Estimates, from a fitted model

For each compound: ML-estimated highest Raman-active frequency [cm⁻¹]; ML-estimated bulk modulus [GPa]; ML-estimated thermal conductivity [W/(m K)]; ML-estimated atomic volume Ω [Å³/atom]; ML-estimated formation energy [eV/at.]
Hg2Sn0.97Si0.03S4 [Pnma]: 414 36.8 0.67 24.4 -0.36
BrCu₃S₃Te: 338 55 1.09 21.1 -0.29
potassium copper tin chloride (K₅CuSn₂Cl₁₅): 344 15.2 0.76 27.3 -1.62
molybdenum tungsten sulfide (Mo₀.₂W₀.₈S₂): 464 57 82 17.73 -0.91
NaO₄S₂TbTi: 794 63 1.83 15.52 -2.52
Ca3(NbO4)2: 833 105 2.59 13.20 -3.21
barium zinc titanium oxide (BaZn₃Ti₄O₁₂) [Im3̄, No. 204]: 771 173 2.29 10.94 -2.91
orthorhombic Dy₂O₅Ti: 801 143 3.65 13.54 -3.72
CrHTe: 1417 31.3 4.04 16.89 -0.17
potassium gadolinium iodide (K₃GdI₆): 158 12.4 0.70 44.4 -1.66
TiBi0.75FeNd0.25PbO6: 717 103 1.60 12.79 -2.12
Ba2ZnCrO6: 800 107 2.06 13.89 -2.45
rubidium terbium yttrium sulfide (RbTb₀.₉₂Y₀.₀₈S₂) [R3̄m, No. 166]: 273 46.4 2.24 27.4 -2.13
samarium aluminum yttrium oxide (Sm₂AlYO₆): 721 161 2.76 12.66 -3.79
ruthenium lithium telluride (Ru₀.₉₅Li₀.₁Te) [P4/nmm, No. 129]: 316 77 6.0 20.6 -0.28
AuOs₂Pd₁₆Si₃: 315 194 17.1 14.45 -0.28
potassium thallium indium chloride (K₂TlInCl₆): 289 17.7 0.53 29.5 -1.66
hafnium iron antimonide (HfFeSb): 247 126 10.0 18.41 -0.50
Te2Mo0.47W0.53: 269 35.5 7.9 25.2 -0.21
Cs3NbS8: 501 17.8 0.76 30.2 -1.03
Mg2FeAsO6: 866 133 5.7 11.02 -2.24
Ba₂O₆SbTm: 764 152 3.77 14.69 -3.07